{"formula": "Li4RuGa2", "sg": "R-3m", "case": "(0001) surface", "xc": "ML-r2SCAN", "*CO adsorption energy ΔE from r2SCAN [eV]": -1.00}
{"formula": "BiPd2Te3 (0001)", "sg": "P3m1", "xc": "an ML model of the study of adsorption in HSE06 (starting from r²SCAN's structures)", "S adsorption energy (HSE06) [eV]": 0.76}
{"formula": "CaNi4B", "sg": "P6/mmm", "case": "(0001) surface", "xc": "an ML model of the study of adsorption in HSE06+D4 (starting from r²SCAN's structures)", "H adsorption energy (HSE06+D4) [eV]": -1.09}
{"formula": "Ca2NiMoO6 (001)", "sg": "C2/m", "xc": "an ML model of the study of adsorption in HSE06+D4 (starting from r²SCAN's structures)", "ΔE_ads(H2O) at the HSE06-D4 level [eV]": -0.96}
{"formula": "LaCoAl5 (001)", "sg": "P4/mmm", "xc": "ML-r2SCAN", "E_ad of O using r²SCAN [eV]": -2.42}
{"formula": "Al2Ga9Co9Ge4Te3 (10-13)", "sg": "P6_3/mmc", "xc": "an ML model of the study of adsorption in HSE06 (starting from r²SCAN's structures)", "F adsorption energy (HSE06) [eV]": -1.21}
{"formula": "LiTl2U2S6", "sg": "C2/m", "case": "(120) surface", "xc": "ML-RPBE", "energy of adsorption of CO (GGA-RPBE) [eV]": -0.19}
{"formula": "Pt8PZr7 (010)", "sg": "Cm", "xc": "an ML model of the study of adsorption in HSE06 (starting from r²SCAN's structures)", "H adsorption energy (HSE06) [eV]": -0.83}